crystal  symmetry  system  theory  average surface stress (f_xx + f_yy)/2 (positive in tension) [N/m]
CdGa2S4  C2/m  (11-1) surface  ML-r2SCAN+rVV10  0.10